Estimates, from a fitted model

For each compound: ML-estimated Young's modulus E [GPa]; ML-estimated heat of formation [eV atom⁻¹]
TaBPt is 352 -0.69
Zn2GeSe3 is 57 -0.62
RhB2 is 302 -0.26
Zr0.4Nb0.6C is 472 -0.90
Al0.97Zn0.03 is 83 -0.04
TaN0.188C0.752 is 485 -0.82
Al4Fe11Tb3 is 160 -0.26
NiAlGe is 152 -0.41
Ge2N2S (#36) is 129 -0.29
In2Ce2SrO7 is 160 -2.96
Er0.9Sm0.1Si1.67 (#191) is 130 -0.66
TiC0.931Sb0.049 is 414 -0.93
MgLa2Si2 (#127) is 106 -0.71
Y2B5 is 254 -0.67
FeN8 is 25.8 0.60
AuAlIr6C4 is 221 0.03